Neural-network predictions for real and hypothetical materials (not simulated directly)

ML-r²SCAN+rVV10 gives C5H13NO7 in #4 a m_h* of 10.0 m₀.
ML-r²SCAN+rVV10 predicts that Fr9Cs3Mo2As6P2 in P63mc has a m_h* of 2.44 m₀.
ML-r²SCAN+rVV10 predicts that InGaAsP in P212121 has a m_h* of 0.42 m₀.
ML-r²SCAN+rVV10 predicts that Lu(NO3)3 in P21/c has a m_h* of 13.6 m₀.
ML-HSE06 with spin-orbit coupling where it matters, averaged at 300 K, over all directions gives Cd8Se7O in #216 an average hole effective mass (HSE06) of 0.83 m₀.
ML-r2SCAN gives NaTbSi2S6 in #155 a m_h* of 2.32 m₀.
ML-r2SCAN gives K3Ac(BO3)2 in #164 a m_h* of 2.46 m₀.
ML-r²SCAN+U predicts that Ca2YFe3O9 in #1 has a m_h* of 1.00 m₀.